Estimates, from a fitted model

# ML-estimated forbidden gap [eV]; ML-estimated thermal conductivity κ [W/m·K]; ML-estimated temperature of fusion [K]; ML-estimated highest zone-centre phonon frequency [cm⁻¹]; ML-estimated formation enthalpy [eV/atom]
ZnSrOF, 3.17, 2.9, 1421, 487, -2.8
Ge0.35Te0.35Pb0.65S0.65, 0.75, 0.45, 919, 265, -0.41
Cd3Sr4Ba3Ge5S20, 3.02, 0.76, 1344, 429, -1.4
BiSrSe3, 0.71, 0.66, 1204, 172, -1.1
CBr3.86Cl0.14, 3.66, 1.0, 267, 968, -0.01
Co5Sb4Mo2O17, 2.30, 1.6, 1225, 870, -1.6
Sn0.95Ge0.05Se, 0.85, 1.2, 980, 180, -0.44
Ce3Mg0.5SiS6.9Te0.1, 2.39, 1.1, 1772, 509, -2.0
CoC2S1.84O0.16N2 (C2/m), 3.12, 3.9, 677, 2333, 0.11
Ti2MgHo2O8, 3.74, 2.2, 1977, 770, -3.6
Li3PSe4, 2.52, 1.8, 860, 484, -0.9
Cd4ScB3O10, 3.79, 2.5, 1547, 1275, -2.3
MgCu1.3SiAg0.7S4, 3.19, 0.8, 1261, 536, -0.9
CaO6, 2.07, 2.0, 586, 1354, -0.8
Nd2.97Bi0.03Al5O12, 5.57, 7.6, 2118, 865, -3.6
Pd7SiS5I, 1.11, 1.8, 1193, 552, -0.45
SrHg0.2Ba0.8GeSe4, 2.37, 0.57, 1297, 305, -1.4
Sn3SbO4F3, 3.08, 1.5, 871, 780, -2.0
CdNa2O2, 2.93, 4.7, 1266, 455, -1.4
Ni3(SO3)3H2O, 4.09, 3.6, 995, 1866, -1.3
K0.3Li0.7FeAs, 0.38, 4.7, 1293, 353, -0.46
EuCsTe2, 1.24, 1.1, 1266, 131, -1.5
AgZn3PS6, 2.86, 1.0, 1220, 549, -0.66
orthorhombic RbPbI0.44Br2.56 (Pnma), 2.46, 0.27, 725, 144, -1.3